Estimates, from a fitted model

compound | ML-estimated high-frequency dielectric constant
Zr0.25Ti0.75PbO3 (space group P4mm, tetragonal) 5.7
Na4O3 2.6
Yb3Fe5O12 5.0
Fe0.76Cu0.24Cr2S4 12
K0.9Rb0.1Cl 2.2
In0.96Ga0.04N 6.9
Zn4PtO6 4.9
KYSi2O6 2.7